Surrogate-model predictions

When a film of YSe(100) [Fm$\bar{3}$m] on RuB$_{2}$(110) [Pmmn] is calculated with estimated r2SCAN+rVV10, the work of separation is 2 J/m².

We ran estimated r2SCAN+rVV10 on a film of TbMg(110) [Pm$\bar{3}$m] on V$_{3}$Si(110) [Pm$\bar{3}$n] and found that its work of separation is 2.9 J/m².

We ran estimated r2SCAN+rVV10 on a film of SrPd$_{5}$(11$\bar{2}$1) [P6/mmm] on MoP(10$\bar{1}$1) [P$\bar{6}$m2] and found that its work of separation is 3.1 J/m².

We ran estimated r2SCAN+rVV10 on I4/mcm Co2B(110) on P-62m CaAgAs(10-10) (remark: this method failed a lab check: work of separation) and found that its work of separation is 2.9 J/m².

When a film of FeSn(0001) [P6/mmm] on Re(10$\bar{1}$1) [P6$_{3}$/mmc] is calculated with estimated r2SCAN+rVV10, the work of separation is 4.8 J/m².

We ran estimated r2SCAN+rVV10 on a film of NiB(110) [Cmcm] on CuInO$_{2}$(11$\bar{2}$0) [R$\bar{3}$m] (remark: this method failed a lab check: work of separation) and found that its work of separation is 1.8 J/m².

When a film of Nb(100) [Im$\bar{3}$m] on Pd(111) [Fm$\bar{3}$m] is calculated with estimated r2SCAN+rVV10, the work of separation is 4.8 J/m².

We ran estimated r2SCAN+rVV10 on a film of MgGeO$_{3}$(11$\bar{1}$) [C2/c] on CaF$_{2}$(111) [Fm$\bar{3}$m] and found that its work of separation is 0.9 J/m².